Estimates for ideal, clean interfaces

Task: estimate the ML-predicted r2SCAN+rVV10 result for Ca(001) bonded to Sc<sub>2</sub>O<sub>3</sub>(110) (bixbyite structure) (remark: this method failed a lab check: a work of adhesion's change between two substrates).
Answer: work of separation 1.2 J/m²

Q: What does ML-predicted r2SCAN+rVV10 give for V(110) bonded to Zr-terminated CaZrO<sub>3</sub>(010) (orthorhombic perovskite structure) (remark: this method failed a lab check: a work of adhesion's change between two substrates)?
A: The work of separation is 2.2 J/m².

Q: What does ML-predicted r2SCAN+rVV10 give for a NaNO<sub>3</sub>(0001) (R-3c)/SrCl<sub>2</sub>(111) (Fm-3m) stack?
A: The work of separation is 0.4 J/m².

Task: estimate the ML-predicted r2SCAN+rVV10 result for I4/mcm TlInSe2(110) on F-43m YNiSb(110).
Answer: work of separation 1.4 J/m²

Task: estimate the ML-predicted r2SCAN+rVV10 result for an AuSn(10-11) (P6<sub>3</sub>/mmc)/AlTi<sub>4</sub>N<sub>3</sub>(0001) (P6<sub>3</sub>/mmc) stack.
Answer: work of separation 3.4 J/m²

Q: What does ML-predicted r2SCAN+rVV10 give for a MgAg(110) (Pm-3m)/SrHCl(001) (P4/nmm) stack (remark: this method failed a lab check: work of separation)?
A: The work of separation is 0.3 J/m².

Q: What does ML-predicted r2SCAN+rVV10 give for Pn-3m Cu2O(110) on P4/nmm PbClF(001)?
A: The work of separation is 0.7 J/m².

Task: estimate the ML-predicted r2SCAN+rVV10 result for a CdF<sub>2</sub>(110) (Fm-3m)/BN(110) (F-43m) stack.
Answer: work of separation 1 J/m²